Estimates, from a fitted model

Table. ML-estimated band gap [eV].
Bi<sub>6</sub>Sb<sub>6</sub>I<sub>5</sub>Cl<sub>3</sub>O<sub>14</sub> | 2.06
C<sub>4</sub>H<sub>19</sub>Cs<sub>19</sub>Hg<sub>7</sub>N<sub>4</sub>Se<sub>18.05</sub>S<sub>0.95</sub> | 2.10
Al<sub>2</sub>Cs<sub>2</sub>In<sub>2</sub>S<sub>3</sub>Cl<sub>8</sub> | 3.79
rubidium strontium iodide (RbSrI<sub>3</sub>) | 4.91
NbO0.89N0.25P0.75 | 0.98
GaP<sub>0.976</sub>Bi<sub>0.024</sub> | 2.13
Li<sub>0.14</sub>ZnCu<sub>1.86</sub>SnS<sub>4</sub> | 1.48
NaInPd2Se6 | 1.19